Machine-learning estimates, not calculations

{"compound": "beta-Ga2O3", "system": "nearest-neighbor pair of substitutional Mn on the Ga sublattice and F replacing an O atom", "method": "ML-HSE06", "binding energy (positive if they attract) (between neutral defects) [eV]": 2.09}
{"compound": "MgO", "system": "Re interstitial [+1], rock-salt", "method": "ML-HSE06", "migration barrier [eV]": 1.26}